Estimates, from a fitted model

Columns: ML-estimated atomic volume [Å³]; ML-estimated formation enthalpy [eV atom⁻¹]; ML-estimated θ_D [kelvin]; ML-estimated highest phonon frequency [cm⁻¹]
BaK2O8P2Zn: 14.10 -2.73 385 1097
Cs5HMgO4: 24.1 -1.65 150 1075
MgSe8Sn3Tl2: 28.7 -0.55 160 294
GaH3OF4: 9.54 -2.11 400 2416
GaO3Tb: 11.34 -3.12 511 681
LaRh3Ge2: 17.16 -0.87 395 276
Cd0.9Be0.1As2: 24.7 -0.09 225 431
H8KP3S4: 16.58 -0.24 215 2155
Pb3AlS4Br: 26.2 -0.82 174 444
Sr8In2S11Sb4O10: 20.9 -1.88 274 670
BaLi2Se4Si: 24.9 -1.43 232 475
Nd2ScTaO7: 13.32 -3.68 454 847
NH7CdC4S5 [P2_1/c]: 14.39 -0.08 220 3106
AgMnSi: 15.68 -0.08 317 360
ZnH6C4O3F: 9.40 -0.77 341 3222
LiH7Pd2Ru: 8.19 -0.15 329 1668